These calculated values have been blurred a little, so none is exact.

For a defect pair of a Cd vacancy defect and a substitutional P impurity at the Te site (Vac_Cd–P_Te) in zincblende cadmium telluride (remark: the host may rearrange around P_Te–v_Cd(+1); the host may rearrange around P_Te–v_Cd(0); P_Te–v_Cd can rearrange into a lower defect), we find the approximate DFT-HSE06 metastable (+1/0) CTL below the CBM to be about 0.89 eV.
Within the approximate DFT-HSE06 approximation, the metastable (0/−1) CTL below the CBM for a defect pair of the N interstitial and interstitial C (N_i–C_i) in 4H-silicon carbide takes the value 0.3 eV.
For a defect pair of a Hf vacancy defect and a substitutional Si impurity at the Hf site (Vac_Hf–Si_Hf) in polar orthorhombic hafnium dioxide (Pca21) (remark: the host may rearrange around Si_Hf–v_Hf(-2)), approximate DFT-HSE06 gives the metastable (−2/−3) CTL below the CBM as about 3.62 eV.
The approximate DFT-HSE06 value of the metastable (+1/0) CTL below the CBM for a defect pair of a substitutional Si impurity at the Ga site and a substitutional N impurity at the As site (Si_Ga–N_As) in zincblende gallium(III) arsenide (F-43m) is -0.08 eV.
Question: For a defect pair of the H interstitial and a Zn vacancy defect (H_i–Vac_Zn) in zincblende zinc(II) sulfide (F-43m) (remark: the host may rearrange around v_Zn–H_i(+1)), what is the metastable (+1/0) CTL below the CBM in approximate DFT-HSE06? Answer: 2.45 eV.
The entry for a defect pair of a substitutional Zn impurity at the Ga site and a substitutional C impurity at the N site (Zn_Ga–C_N) in wurtzite gallium(III) nitride (P63mc) records the approximate DFT-HSE06 metastable (+4/+3) CTL below the CBM as about 2.83 eV.
For the metastable (−1/−2) CTL below the CBM of a defect pair of a substitutional P impurity at the Si site and a substitutional P impurity at the Si site (P_Si–P_Si) in zircon (ZrSiO4), approximate DFT-HSE06 yields about 0.92 eV.
According to approximate DFT-HSE06, the metastable (0/−1) CTL below the CBM for a defect pair of the H interstitial and a Se vacancy defect (H_i–Vac_Se) in zincblende zinc(II) selenide (F-43m) equals about 0.71 eV.
Based on approximate DFT-HSE06, the metastable (+2/+1) CTL below the CBM for a defect pair of the H interstitial and an O vacancy defect (H_i–Vac_O) in θ-aluminium oxide (C2/m) (remark: the atom fills the vacancy) is estimated at about 6.26 eV.
